Rough figures, taken from calculations and perturbed at random

| Compound | Case | Theory | Binding energy Eb (> 0 is attractive) for (Hf_Ga-Li_Ga)^2+ formed from Hf_Ga^+ + Li_Ga^+ [eV] |
|---|---|---|---|
| beta-gallium(III) oxide | complex formed by Hf substituting for Ga and Li substituting for Ga | approximate HSE06 hybrid DFT | -0.21 |